Estimates, from a fitted model

C2.946Ho0.04La1.96 features an ML-estimated total thermal conductivity of 3.0 W/m·K.